tetragonal Y2InGe2 (110) (No. 127) / ML-r2SCAN / E_vac − EF: 3.57 eV
rhombohedral ScNb5C6 (No. 166) / ML-r2SCAN / plasma frequency ωp: 5.02 eV
Ba2SrBi2 (P321), at 300 K / ML-r2SCAN+rVV10 / κ_lat without phonon-isotope scattering: 0.68 W/m-K
Ni2Mg (P-3m1) / ML-r2SCAN / predicted energy gap: 0.00 eV
Ba3YU2O9 (Cm) / ML-r2SCAN+U / formation energy per atom: -3.52 eV atom⁻¹
monoclinic Cs2LiLuF6 (001) (No. 12) / ML-r2SCAN / E_surf: 0.24 J m-2
trigonal Ca6P3I2Cl (No. 164) / ML-r2SCAN / high-frequency dielectric constant ε∞ (r2SCAN): 5.28
Ni3Ta electrode on a-ZrO2, interfacial oxygen 7 nm⁻² / ML-r2SCAN (remark: a learned potential made the glass) / rigid work of separation: 3.16 J m-2
a-Si0.69Sc0.25Ta0.06O1.075N0.554 / an ML model of a learned potential / density: 3.29 g cm⁻³
tetragonal CuZn3O4 (No. 141) / ML-HSE06 / ε_inf: 4.56
amorphous Fe79Zr17B4 oxynitride with 43% N / ML-r2SCAN with HSE06's shift (remark: a learned potential made the glass; this method failed a lab check) / predicted optical gap E_opt from Tauc extrapolation: 2.99 eV
Si with an a-Ta0.6Si0.4O2.3 overlayer / ML-r2SCAN with hybrid band edges (remark: a learned potential made the glass; this method failed a lab check) / conduction-band offset ΔEc (Ta0.6Si0.4O2.3 minus Si): 0.91 eV